Output of a DFT surrogate for real and hypothetical materials.

[ML-r²SCAN+U] TcTiCa2O6(1 0 -2) slab (P21/c, No. 14): predicted surface bandgap Eg = 1.02 eV
[ML-r²SCAN+U] CuV(SO4)2 (R-3), (10-14) surface: predicted surface bandgap Eg = 1.11 eV
[ML-r²SCAN+rVV10] GeSe (Pnma), (001) surface: predicted surface bandgap Eg = 1.03 eV
[ML-r2SCAN meta-GGA] SnSrGeO4(0 0 1) slab (P21/m, No. 11): predicted surface bandgap Eg = 3.11 eV
[ML-r2SCAN meta-GGA] Sr2Nb2O7 (Cmcm), (010) surface: predicted surface bandgap Eg = 2.86 eV
[ML-r²SCAN+U] CaMnS2O8(14-50) slab (R-3, No. 148): predicted surface bandgap Eg = 4.93 eV
[ML-r²SCAN+rVV10] Hg2Ag4TeSeBr4(0 0 1) slab (P1, No. 1): predicted surface bandgap Eg = 1.22 eV
[ML-r²SCAN+U] C10H28Co2N2O18(0 0 1) slab (P-1, No. 2): predicted surface bandgap Eg = 3.09 eV